Machine-learning estimates, not calculations

{"compound": "P6/mmm YGa2 (0001)/Cmcm CaAg (001) junction", "method": "ML-estimated r2SCAN+rVV10", "work of separation (WoS) [J m⁻²]": 1.8}
{"compound": "Fm-3m Au (110)/P6_3/mmc InGaO3 (0001) junction", "method": "ML-estimated r2SCAN+rVV10", "remark": "this method failed a lab check: work of separation", "work of separation (WoS) [J m⁻²]": 0.99}
{"compound": "Pnma FeB (110)/I-42d AgGaSe2 (101) junction", "method": "ML-estimated r2SCAN+rVV10", "remark": "this method failed a lab check: work of separation", "work of separation (WoS) [J m⁻²]": 1.39}
{"compound": "P2_1/c MoO2 (010)/Pnma YScO3 (110) junction", "method": "ML-estimated r2SCAN+rVV10", "remark": "this method failed a lab check: work of separation", "work of separation (WoS) [J m⁻²]": 2.12}
{"compound": "P6/mmm YCo5(10-10) on Pm-3m PbTiO3(100)", "method": "ML-estimated r2SCAN+rVV10", "remark": "this method failed a lab check: work of separation", "work of separation (WoS) [J m⁻²]": 2.37}
{"compound": "P4_2/mnm SnO2 (110)/P4_2/mnm Bi2MgO6 (110) junction", "method": "ML-estimated r2SCAN+rVV10", "work of separation (WoS) [J m⁻²]": 2.72}
{"compound": "P4/mmm SrNb4O6 (001)/P4/mmm CuAu (001) junction", "method": "ML-estimated r2SCAN+rVV10", "work of separation (WoS) [J m⁻²]": 1.75}
{"compound": "P6_3/mmc Ti (0001)/P4_2/mnm CoGa3 (001) junction", "method": "ML-estimated r2SCAN+rVV10", "work of separation (WoS) [J m⁻²]": 3.92}
{"compound": "Cm AlGa3N4 (010) [wurtzite (11-20)]/Fd-3m ZnAl2O4 (111) junction", "method": "ML-estimated r2SCAN+rVV10", "work of separation (WoS) [J m⁻²]": 2.32}
{"compound": "P6_3/mmc Ta2AlC (0001)/R-3m LaCuO2 (11-20) junction", "method": "ML-estimated r2SCAN+rVV10", "remark": "this method failed a lab check: work of separation", "work of separation (WoS) [J m⁻²]": 1.71}
{"compound": "interface between CoAl (110) and rock salt-structured CaO (001)", "method": "ML-estimated r2SCAN+rVV10", "remark": "this method failed a lab check: a work of adhesion's change between two substrates", "interfacial cleavage energy [J m⁻²]": 0.89}
{"compound": "Fd-3m Fe3O4 (100)/Fm-3m Pt (111) junction", "method": "ML-estimated r2SCAN+rVV10", "work of separation (WoS) [J m⁻²]": 2.78}